Learned estimates of DFT results for possibly hypothetical materials (not simulated directly).

With ML-r2SCAN, we obtain for Mg2Al5 (C2/c) an interband ε2 (0.5 eV) of 210.
Calculations on ThScSn2Zn2 (P-3m1) with ML-r2SCAN yield an interband ε2 (0.5 eV) of 41.2.
With ML-r2SCAN, we obtain for MgNb10Co5Si6B2 (P2) an interband ε2 (0.5 eV) of 67.
Calculations on Ba2NaBiSb (P2_1/m) with ML-r2SCAN+rVV10 yield an interband ε2 (0.5 eV) of 3.26.
With ML-r2SCAN, we obtain for Pt3Se2 (Ibam) an interband ε2 (0.5 eV) of 58.
With ML-r2SCAN, we obtain for Ga3Ge (Pm-3m) an interband ε2 (0.5 eV) of 106.
With ML-r2SCAN, we obtain for CaBaAuIn (C2) an interband ε2 (0.5 eV) of 59.
With ML-r2SCAN, we obtain for Mg5Sc2Ga3Co5O5 (F-43m) an interband ε2 (0.5 eV) of 20.1.
With ML-r2SCAN, we obtain for La2Rh4Ge3Si (P-4m2) an interband ε2 (0.5 eV) of 63.
Calculations on La6Rh2Ge (Immm) with ML-r2SCAN yield an interband ε2 (0.5 eV) of 79.
With ML-r2SCAN, we obtain for Ti4CSb2 (Pbam) an interband ε2 (0.5 eV) of 57.
Calculations on YPd2Zn7 (I4/mmm) with ML-r2SCAN yield an interband ε2 (0.5 eV) of 96.
Calculations on RuTe (Imm2) with ML-r2SCAN yield an interband ε2 (0.5 eV) of 14.2.
With ML-r2SCAN, we obtain for La4AlSn3 (Pmm2) an interband ε2 (0.5 eV) of 25.1.
Calculations on Pt8Ga2Ge (C2/m) with ML-r2SCAN yield an interband ε2 (0.5 eV) of 79.
Calculations on Ti2MnCoPt2Ga2 (P-4m2) with ML-r2SCAN yield an interband ε2 (0.5 eV) of 31.9.
With ML-r2SCAN, we obtain for TbCr4Fe8 (Amm2) an interband ε2 (0.5 eV) of 71.
Calculations on Sc3NiAl3Ge2 (P-62m) with ML-r2SCAN yield an interband ε2 (0.5 eV) of 17.9.
With ML-r2SCAN, we obtain for EuYZn15SiPt (P4mm) an interband ε2 (0.5 eV) of 116.
Calculations on kappa-phase Zr9Mo4O3 with ML-r2SCAN yield an interband ε2 (0.5 eV) of 74.
With ML-r2SCAN, we obtain for CeRuMg (Pnma) an interband ε2 (0.5 eV) of 63.
With ML-r2SCAN, we obtain for Y2Zn2Co (C2/m) an interband ε2 (0.5 eV) of 70.
With ML-r2SCAN, we obtain for Hf6Ti4GeC9 (Pm) an interband ε2 (0.5 eV) of 38.2.
With ML-r2SCAN, we obtain for La2CuC2 (I4/mmm) an interband ε2 (0.5 eV) of 22.0.
With ML-r2SCAN, we obtain for Sc3CuZn3Ge2 (P-62m) an interband ε2 (0.5 eV) of 28.6.
Calculations on Ca3Cu4Si2 (C2/m) with ML-r2SCAN yield an interband ε2 (0.5 eV) of 46.
Calculations on CoRhGaSn (F-43m) with ML-r2SCAN yield an interband ε2 (0.5 eV) of 17.6.
With ML-r2SCAN, we obtain for Mg6Sc2MnCu16Mo4 (Cmme) an interband ε2 (0.5 eV) of 91.
With ML-r2SCAN, we obtain for LaSr3 (P6_3/mmc) an interband ε2 (0.5 eV) of 53.
With ML-r2SCAN, we obtain for Ca9HgBi13Sb (P-4m2) an interband ε2 (0.5 eV) of 80.
With ML-r2SCAN, we obtain for DyCu2Au (P6_3/mmc) an interband ε2 (0.5 eV) of 91.
With ML-r2SCAN, we obtain for Nd6ScAlGa3Cu (Pmmm) an interband ε2 (0.5 eV) of 42.6.